Crystal & Space group & Functional & Minimum Drude plasma frequency over polarization directions [eV] \\
\hline
Ba2Ag4SnAu3 & P-4m2 & ML-r2SCAN & 2.71 \\
triclinic Ca$_{3}$Ce$_{3}$Zn$_{12}$In$_{2}$Fe$_{2}$ & P1, no. 1 & ML-r2SCAN & 1.59 \\
tetragonal Sr$_{2}$Pt$_{3}$Zn$_{4}$Ac & P$\bar{4}$m2, no. 115 & ML-r2SCAN & 2.84 \\
hexagonal Zr$_{6}$PdSn$_{2}$ & P$\bar{6}$2m, no. 189 & ML-r2SCAN & 1.96 \\
La2Pt5Ag5 & Pmmm & ML-r2SCAN & 3.43 \\
SrSn2Sb & P4/mmm & ML-r2SCAN+rVV10 & 6.38 \\
Nb2Ga14Ru2Pt3 & R-3m & ML-r2SCAN & 2.34 \\
Zn5Cr2Al2 & Imma & ML-r2SCAN & 2.48 \\
hexagonal LaNiSi & P6$_{3}$/mmc, no. 194 & ML-r2SCAN & 2.42 \\
tetragonal Mg$_{7}$Zn$_{7}$In$_{2}$Bi$_{10}$ & P4/mmm, no. 123 & ML-r2SCAN & 1.92 \\
In5Cu4 & Immm & ML-r2SCAN & 6.93 \\
orthorhombic TlHo$_{3}$Te$_{2}$ & Immm, no. 71 & ML-r2SCAN+rVV10 & 2.37 \\
tetragonal Ba$_{2}$PtAu$_{3}$Fe$_{4}$ & P$\bar{4}$m2, no. 115 & ML-r2SCAN & 2.06 \\
La3Cu4Zn7 & C2/m & ML-r2SCAN & 2.80 \\
trigonal Ba$_{2}$SrYIn$_{2}$Bi$_{2}$Au$_{4}$ & P$\bar{3}$m1, no. 164 & ML-r2SCAN & 1.36 \\
Al4GeSe3 & Pmmn & ML-r2SCAN+rVV10 & 1.17 \\
CoCuGa2 & P4/mmm & ML-r2SCAN & 4.55 \\
PdRu2Lu & P4/mmm & ML-r2SCAN & 4.66 \\
orthorhombic Mn$_{4}$Rh$_{3}$Pt & Pmmm, no. 47 & ML-r2SCAN & 3.90 \\
trigonal TaRu$_{2}$Fe$_{8}$ & P3m1, no. 156 & ML-r2SCAN & 2.45 \\
Ca2PtCu2 & Immm & ML-r2SCAN & 4.03 \\
orthorhombic BaPd$_{5}$As$_{3}$ & Cmcm, no. 63 & ML-r2SCAN & 2.17 \\
orthorhombic Ba$_{3}$Ir$_{4}$Zn$_{4}$ & Immm, no. 71 & ML-r2SCAN & 1.61 \\
CaTaS3 & P63/mmc & ML-r2SCAN & 1.22 \\